Machine-learning estimates for materials that may not exist.

| Crystal | Space group | System | Theory | Remark | Result |
|---|---|---|---|---|---|
| amorphous Sn0.49In0.21Ga0.22Hf0.08O1.785 | - | - | ML-r2SCAN+rVV10 | a learned potential made the glass | E 126 GPa |
| Au5SiAs | P4/mmm | - | ML-DFT-r2SCAN | - | plasma energy ħω_p 5.71 eV |
| cubic ZnGa2O4 (111)/hexagonal MoTe2 (0001) stack, coincidence cell 2 | - | - | ML-r2SCAN+rVV10 with HSE06 band edges | - | hole barrier from ZnGa2O4 into MoTe2 -0.72 eV |
| La3Y7Cu7AsSe7S13 | P-1 | - | ML-DFT-r2SCAN | - | me* 1.68 m_0 |
| Y6Zr4AsAuN3 | P-3 | - | ML-DFT-r2SCAN | - | plasma energy ħω_p 2.15 eV |
| FePd3 | Pm-3m | Fe and Pd on each other's sites, charge: 0 | ML-DFT-r2SCAN | - | close anti-site pair energy 0.45 eV |
| Co3MnSe4 | Cm | - | ML-DFT-HSE06 | - | E_f -0.55 eV atom⁻¹ |
| Sc3In2Cu5Ge3O16 | C2/c | - | ML-DFT-r2SCAN | - | clamped-ion dielectric permittivity ε(∞) 4.78 |
| K6ZnS4 | P63mc | substitutional Bi on the S site | an ML model of the study of a defect (r2SCAN+rVV10, against HSE06's band edges) | further charges may be stable | defect formation energy E_f (EF at midgap, most favorable chemical potentials) 1.48 eV |
| NiTeO3 | Pnma | (001) slab | ML-r2SCAN+U | - | ionization potential (IP) 5.91 eV |
| Cd3NiAs8S12 | P2/c | at 300 K | ML-DFT-r2SCAN | - | lattice thermal conductivity κl in the absence of isotopic disorder 1.12 W/(m K) |
| monoclinic Pr2O3 (010) with a tetragonal BaWO4 (101) overlayer | - | - | ML-r2SCAN+rVV10 | this method failed a lab check | ideal work of separation 1.06 J/m2 |